ML estimates for materials that may not exist (not calculations).

Fe$_7$Co$_5$ (041) surface in Cmmm; ML-r2SCAN meta-GGA; workfunction: 4.3 eV
crystalline IrN on amorphous Al2O3; ML-r2SCAN meta-GGA (remark: a learned potential made the glass); unrelaxed W$_{sep}$: 1.4 J/m2
amorphous SiO2/HfO2 with an oxide layer of 75% Be and 25% B; ML-r2SCAN meta-GGA (remark: a learned potential made the glass; this method failed a lab check; the HfO2 is largely crystalline); Vth change: 0.08 V
cubic KCl(100)/hexagonal Na$_3$P(0001) stack; ML-r2SCAN+rVV10 (remark: this method failed a lab check); interface separation energy: 0.3 J/m2
HgIn$_4$P$_4$S in R3m, magnesium atom occupying an indium lattice site ($\mathrm{Mg_{In}}$); ML-r2SCAN+rVV10 with HSE06 band edges (remark: further charges may be stable); transition level ε(−/0) measured from the VBM: 0.0 eV
TbEuErS4 in P3m1; ML-HSE06+D3 (remark: 4f levels left out); estimated band gap: 1.1 eV
W$_3$Re$_2$B$_4$C$_3$ in P3m1; ML-r2SCAN, quasi-harmonic to first order; mean linear thermal expansion coefficient at room temperature from r2SCAN: 4 ×10⁻⁶ K⁻¹
cubic Xe(110)/orthorhombic InS(101) stack; ML-r2SCAN+rVV10 (remark: this method failed a lab check); interface separation energy: 0.2 J/m2
Al7GaF24 in I-43m; ML-r2SCAN meta-GGA (remark: without LO-TO splitting); highest optical phonon frequency at Γ: 745 cm^-1
Bi$_{18}$MnMo$_5$O$_{36}$ in P-1; ML-r2SCAN+U; heat of formation: -1.5 eV per atom
Co3Pt in I4/mmm, (114) surface; ML-r2SCAN meta-GGA; workfunction: 5.0 eV
Ru4Cd3 in Pnma, neutral Cd vacancy, Cd-rich; ML-r2SCAN meta-GGA; formation energy E$_f$: 1.0 eV
B-terminated aluminium diboride-type TaB$_2$(0001) with a Nb(110) overlayer; ML-r2SCAN+rVV10 (remark: this method failed a lab check); work of interfacial separation per unit area: 5.5 J/m2
InAs(110) contacted by Ho; ML-r2SCAN meta-GGA; γ$_{int}$: -3.5 J/m2
Bi2O3 in P212121, (103) surface; ML-r2SCAN meta-GGA; E$_{vac}$ − E$_{VBM}$: 5.2 eV
Sr$_4$FeNbO$_8$ in P2$_1$/c; ML-r2SCAN+U; CBM effective mass: 4 m_e
Y$_6$RhZn$_5$ (221) surface in Cmmm; ML-r2SCAN meta-GGA; workfunction: 3.4 eV
LiMgTaSnMo in Fmm2; ML-r2SCAN meta-GGA; heat of formation: 0.0 eV per atom
Mn4RhPd3 in Pmmm; ML-r2SCAN meta-GGA; bulk modulus B$_0$: 149 GPa
Sr$_3$NiScSe$_6$ (001) surface in C2/c, from the bulk band edges; ML-r2SCAN+U; E$_{vac}$ − E$_{VBM}$: 5.0 eV
UWO$_6$ in P2$_1$; ML-r2SCAN+U; shear modulus μ: 39 GPa
Rb$_3$PaSc$_3$S$_8$ in R-3m; ML-r2SCAN+rVV10; heat of formation: -2.0 eV per atom
BaYAgTe3 in Cmcm, N on Te's site; ML-HSE06 hybrid DFT (remark: further charges may be stable); transition level ε(−/0) measured from the VBM: 0.0 eV
Al$_2$Fe$_{28}$MoPd in Cmmm; ML-r2SCAN meta-GGA; heat of formation: 0.0 eV per atom
orthorhombic TbTi9B10Pd in #74; ML-r2SCAN meta-GGA (remark: 4f levels left out); estimated band gap: 0.0 eV
LiHoS$_2$ in R-3m; ML-r2SCAN meta-GGA; static k value: 19
K$_2$Cu$_4$Sc$_4$S$_9$ in C2/m; ML-r2SCAN meta-GGA; hole eff. mass: 0.8 m_e
amorphous GeAsSe (atomic ratio Ge:As:Se = 45:46:9); ML-r2SCAN meta-GGA (remark: a learned potential made the glass); dielectric constant κ (static): 21
Be$_2$(BO$_3$)(OH)·H$_2$O in P1; ML-r2SCAN+rVV10 (remark: without LO-TO splitting); highest optical phonon frequency at Γ: 3552 cm^-1
V$_3$Al on top of a-HfSiO$_4$; ML-r2SCAN meta-GGA (remark: a learned potential made the glass; this method failed a lab check); eWF: 4.1 eV
V2Nb in P-3m1; ML-r2SCAN meta-GGA; r2SCAN plasma frequency: 4.9 eV
Mg$_3$In$_2$S$_6$ in R3; ML-r2SCAN meta-GGA; static k value: 8